{"formula": "monolayer Bi2Se3/ZrC(100)", "xc": "ML-r²SCAN+rVV10", "work of adhesion W_adh for rigid separation [J m-2]": 0.57}
{"formula": "ZnSnN2", "sg": "Pna21, #33", "case": "O_N defect", "xc": "an ML model of the study of a defect (r²SCAN, against HSE06's band edges)", "remark": "further charges may be stable", "energy of formation of the defect with the Fermi energy at the gap centre, in the growth limit that favours it [eV]": -0.25}
{"formula": "LaMgB", "sg": "R-3m, #166", "case": "neutral V_B defect, in the boron-rich limit", "xc": "ML-DFT-r2SCAN", "E_f [eV]": 1.91}
{"formula": "Cu2CdSiS4(110) (Pmn21) with a SrCuAs(0001) (P63/mmc) overlayer", "xc": "ML-r²SCAN+rVV10 with HSE06 band edges", "valence band offset ΔEv (positive if lower in Cu2CdSiS4) [eV]": 2.09}
{"formula": "amorphous Ge-Sb-Te (38 at.% Sb and 23 at.% Te, balance Ge)", "xc": "ML-r²SCAN+rVV10", "remark": "a learned potential made the glass", "Young's modulus of elasticity [GPa]": 37.0}
{"formula": "Be5Te3S2", "sg": "I-4m2, #119", "case": "neutral V_Te defect, in the tellurium-rich limit", "xc": "ML-DFT-r2SCAN", "E_f [eV]": 4.25}
{"formula": "Ni3N(0001) (P6322) contact to ZrO2(100) (Pca21), fit 4", "xc": "ML-r²SCAN+rVV10 with HSE06 band edges", "remark": "this method failed a lab check", "n-type Schottky barrier height [eV]": 1.57}
{"formula": "Gd3Si5 contact to CdTe(110)", "xc": "ML-DFT-r2SCAN", "specific interface energy γi [J m-2]": -0.07}